Values estimated by a neural network (not simulated directly).

| crystal | symmetry | case | method | surface energy [J/m2] |
|---|---|---|---|---|
| chalcopyrite ZnGeN2 | - | (102) facet | ML-r²SCAN | 2.03 |
| sodium silver niobium sulfide Na2AgNbS4 | Fddd, orthorhombic | (001) facet | ML-r²SCAN | 0.18 |
| SbMo3 | P4/nmm | (214) surface | ML-r²SCAN | 1.48 |
| Ge | C2/m, monoclinic | (40-1) facet | ML-r2SCAN+rVV10 | 1.09 |
| Ta3Os2CoSi2B | P-62m | (10-10) surface | ML-r²SCAN | 2.80 |
| tin molybdenum oxide SnMoO2 | P3m1, trigonal | (11-20) facet | ML-r²SCAN | 0.82 |
| CaFeIn4 | I4/mcm | (001) surface | ML-r²SCAN | 0.74 |
| ErCuNi intermetallic | P-62m, hexagonal | (11-20) facet | ML-r²SCAN | 1.50 |